README: all listed values are machine-learned estimates of what the stated method would give and should not be cited as calculations or measurements. Some random noise has been added.

We consider LaAlO3(10-14) (rhombohedral perovskite structure) covered first with an amount of C equivalent to 0.15 ML and then with Rh(111) (remark: not checked against measurements), for which the ML-estimated r2SCAN relaxed work of separation is 1.0 J/m2.
For the complex formed when the Na interstitial joins a monovacancy with three S substituted in its first shell in Ge (Fd-3m), we find the ML-estimated HSE06 interstitial binding energy (relative to the existing neutral cluster and a distant neutral interstitial, positive if bound) to be about 2.6 eV.
The pair stabilization energy (energy saved by combining two neutral defects into a neutral complex) obtained with ML-estimated HSE06 for substitutional Zn on the Ge site immediately neighbouring one Mg atom in place of a host Si atom in SiGe, ordered as zinc blende (the real alloy is random) is about 0.9 eV.
The value we adopt for the ML-estimated r2SCAN impurity-modified work of separation of the Ir(111)-on-B-ended TiB2(0001) (aluminium diboride structure) interface carrying a sheet density of 3.6e14 Al atoms per cm² (remark: not checked against measurements) is 2.09 J/m2.
Our ML-estimated r2SCAN estimate of the interfacial dopant segregation energy for the S interstitial sitting between the TiPdGe (relaxed from COD 8102974) film and the SiGe(001) surface (remark: an idealized interface) is about -3.2 eV.
[ML-estimated r2SCAN] The relaxed separation work for an overlayer of Ca(001) on aluminium diboride-type ScB2(10-11) with a sheet density of 5.6e14 Ti atoms per cm² at the buried interface (remark: not checked against measurements) is 1.47 J/m².
ML-estimated r2SCAN solute segregation energy (energy with the dopant at its preferred interface site less that with it in the semiconductor) for the Mo_i defect at the interface between Ti2Pd and Ge(111) (remark: an idealized interface): about -3.0 eV.
In ML-estimated HSE06, the complex binding energy (sum of the two neutral formation energies minus that of the neutral pair) associated with the nearest-neighbour pair of the C-on-Zn substitution and a vacancy left by a missing S atom in ZnS is 1.99 eV.
The table lists the ML-estimated r2SCAN+rVV10 work of separation (relaxed separated slabs minus the joined interface, per unit area, with the impurity on its preferred side) for the Pt(111)/SnO2(110) (rutile structure) interface with 3.1 F atoms per square nanometre (remark: this method failed a lab check: a work of adhesion's change between two substrates) as 1.8 J/m².
The value we adopt for the ML-estimated r2SCAN+rVV10 relaxed work of separation of Ta-ended ε-TaN-type TaN(0001) coated with Ag(111), with Mg impurities at 5.4e14 cm⁻² at the boundary (remark: this method has passed no lab check, and failed one on pairs that react) is 2.48 J/m2.
Evaluating the neutral-pair binding energy for a pair of adjacent defects in In0.5Ga0.5As, with In and Ga in alternate (001) planes (the real alloy is mostly random) comprising O substituting for As and one Hf atom in an interstitial position with ML-estimated HSE06 gives about 1.9 eV.
The ML-estimated r2SCAN value of the segregation energy per dopant atom for an interface between alpha-FeSi2 (tetragonal) and SiGe(001) containing the Pd_i defect (remark: an idealized interface) is about -1.5 eV.
Estimated relaxed interfacial work of separation for a layer of CuAu(101) on a substrate of C54-type TiSi2(111) with 8.9 atoms of N per square nanometre sandwiched between them (remark: not checked against measurements) (ML-estimated r2SCAN): 1.5 J/m2.
